{"formula": "amorphous Si0.07B0.36C0.25H0.32 (ρ = 1.457 g/cm³)", "xc": "ML-r2SCAN meta-GGA", "remark": "a learned potential made the glass", "ε(0)": 5.84}
{"formula": "P-3m1 zirconium diselenide (0001) covered by P4_2/mnm magnesium fluoride (101)", "xc": "ML-r2SCAN+rVV10", "remark": "this method failed a lab check", "work of separation [J/m^2]": 0.25}
{"formula": "film of potassium (110) on ditungsten carbide (101)", "xc": "ML-r2SCAN+rVV10", "remark": "this method failed a lab check", "work of separation [J/m^2]": 1.20}
{"formula": "BaMnCr2O8", "sg": "#164", "xc": "ML-HSE06 hybrid DFT", "estimated Eg [eV]": 2.72}
{"formula": "Fd-3m lanthanum zirconate (110)/R-3m cesium oxide (10-14) junction", "xc": "ML-r2SCAN+rVV10 with HSE06 band edges", "valence band offset of the film with respect to the substrate [eV]": -2.20}
{"formula": "Pna2_1 bismuth indate (100) covered by R-3m KLaO2 (10-14)", "xc": "ML-r2SCAN+rVV10", "remark": "this method failed a lab check", "work of separation [J/m^2]": 0.98}
{"formula": "film of molybdenum (110) on calcium molybdate (112)", "xc": "ML-r2SCAN+rVV10 with HSE06 band edges", "ΦBn [eV]": 0.60}
{"formula": "Rb2GeF6", "sg": "#225", "xc": "ML-r2SCAN meta-GGA", "optical permittivity ε_opt": 1.93}
{"formula": "β-In0.5Al0.5GaO3/β-Ga2O3 heterojunction on a (010) β-AlGaO3 substrate", "xc": "an ML model of a dielectric-dependent hybrid with spin–orbit coupling", "remark": "this method failed a lab check", "conduction band offset of the second layer with respect to the first layer [eV]": 0.19}
{"formula": "ScTi5Ga6", "sg": "#64", "xc": "ML-DFT (PBEsol)", "room-temperature resistivity [μΩ-cm]": 31.4}
{"formula": "Fm-3m strontium oxide (100)/Fm-3m barium sulfide (100) junction", "xc": "ML-r2SCAN+rVV10 with HSE06 band edges", "valence band offset of the film with respect to the substrate [eV]": -0.43}
{"formula": "Mn3FeAs4", "sg": "#6", "xc": "ML-r2SCAN+rVV10", "remark": "without LO-TO splitting", "highest-frequency Γ mode without LO–TO splitting [cm⁻¹]": 285}
{"formula": "TaMoBe4", "sg": "#164", "case": "(11-20)-oriented surface", "xc": "an ML model of the study of adsorption in HSE06+D4 (starting from r2SCAN's structures)", "N* adsorption energy ΔE_ads (hybrid DFT, HSE06+D4) [eV]": -2.39}
{"formula": "niobium diboride/SiGe (001) Schottky contact", "xc": "ML-r2SCAN with HSE06 band edges", "remark": "this method failed a lab check", "ΦBn [eV]": 0.66}
{"formula": "Au2Bi on GaN(000-1)", "xc": "ML-r2SCAN meta-GGA", "specific interface energy γi [J/m^2]": 1.07}
{"formula": "Mn", "sg": "P63/mmc", "case": "dilute Se solute", "xc": "ML-r2SCAN meta-GGA", "solution enthalpy referenced to the pure solute element [eV]": 0.01}